{"compound": "Co₈₂Si₉Zr₉ metallic glass", "method": "ML-r2SCAN", "remark": "a learned potential made the glass", "density [g/cm³]": 8.24}